## ZnMnGa4S8 (space group C2), (001) surface
ML-r2SCAN meta-GGA results
ionization energy: 5.92 eV

## As2O5Te(010) surface (space group C2/c, #15)
ML-r2SCAN meta-GGA results
ionization energy: 6.34 eV

## ZnAsGaS4 (space group I-4), (100) surface
ML-r2SCAN meta-GGA results
ionization energy: 6.20 eV

## NaSi2N3 (space group P-3m1), (0001) surface
ML-DFT (PBEsol) results
ionization energy: 1.88 eV

## Cs2Cd6S7(101) surface (space group P-42_1m, #113)
ML-r2SCAN+rVV10 results
ionization energy: 5.11 eV

## Mg2SeS(11-20) surface (space group P3m1, #156)
ML-r2SCAN meta-GGA results
ionization energy: 6.47 eV

## double perovskite Ca2ZnWO6(010) surface
ML-r2SCAN+rVV10 results
ionization energy: 6.66 eV

## Be3CaV4F16(111) surface (space group Cmmm, #65)
ML-r2SCAN+U results
ionization energy: 4.21 eV

## Zn4MnO5(02-21) surface (space group R3m, #160)
ML-r2SCAN+U+rVV10 results
ionization energy: 5.06 eV

## RbZn4(BO3)3(010) surface (space group P2/c, #13)
ML-r2SCAN meta-GGA results
ionization energy: 5.88 eV

## CsNa2AlSb2 (space group Ibam), (110) surface
ML-r2SCAN+rVV10 results
ionization energy: 2.64 eV

## CdZnS2 (space group I-42d), (110) surface
ML-r2SCAN meta-GGA results
ionization energy: 6.32 eV